Machine-learning estimates, not calculations

| compound | method | remark | work of separation [J/m^2] |
|---|---|---|---|
| cubic YPt$_{2}$ (110)/orthorhombic YAlO$_{3}$ (001) stack | ML-estimated r2SCAN+rVV10 | this method failed a lab check: work of separation | 2.1 |
| P63/mmc Mg(10-10) on Cmcm CrB(111) | ML-estimated r2SCAN+rVV10 | - | 2.48 |
| rhombohedral CuFeO$_{2}$ (01$\bar{1}$2)/trigonal CaMg$_{2}$N$_{2}$ (0001) stack | ML-estimated r2SCAN+rVV10 | - | 1.39 |
| cubic LaMg$_{3}$ (100)/cubic YPt$_{2}$ (110) stack | ML-estimated r2SCAN+rVV10 | - | 3 |
| orthorhombic CsS (101)/cubic InAs (110) stack | ML-estimated r2SCAN+rVV10 | - | 0.48 |
| cubic Li (100)/cubic TbZn (110) stack | ML-estimated r2SCAN+rVV10 | - | 1.5 |
| film of Mo (110) on α-MoB-type WB (110) | ML-estimated r2SCAN+rVV10 | this method has passed no lab check, and failed one on pairs that react | 4.61 |
| rhombohedral NiCl$_{2}$ (0001)/cubic BaZrO$_{3}$ (100) stack | ML-estimated r2SCAN+rVV10 | - | 0.46 |
| tetragonal TiGa$_{3}$ (001)/cubic YNi$_{2}$ (100) stack | ML-estimated r2SCAN+rVV10 | - | 3.13 |
| cubic YPt$_{2}$ (110)/rhombohedral Sr$_{3}$P$_{2}$O$_{8}$ (01$\bar{1}$2) stack | ML-estimated r2SCAN+rVV10 | this method failed a lab check: work of separation | 1.41 |
| cubic YPt$_{3}$ (100)/orthorhombic HfGe$_{2}$ (010) stack | ML-estimated r2SCAN+rVV10 | - | 4.07 |
| Cmcm ScGe2(010) on P63/mmc VP(10-10) | ML-estimated r2SCAN+rVV10 | - | 2.1 |
| Fm-3m SrS(100) on I-42d MgGeAs2(110) | ML-estimated r2SCAN+rVV10 | - | 0.51 |
| film of Tl (0001) on pseudobrookite-type Ta$_{3}$N$_{5}$ (110) | ML-estimated r2SCAN+rVV10 | this method failed its lab check | 0.83 |
| cubic KBr (110)/tetragonal InGaSb$_{2}$ (001) [zincblende (100)] stack | ML-estimated r2SCAN+rVV10 | - | 0.44 |
| orthorhombic IrGe (101)/orthorhombic ThS$_{2}$ (001) stack | ML-estimated r2SCAN+rVV10 | this method failed a lab check: work of separation | 1.52 |